Estimates for ideal, clean interfaces

ML-r2SCAN+rVV10 predicts that HfS3 (001) on a SnS (100) substrate has a work of separation of 0.34 J/m^2.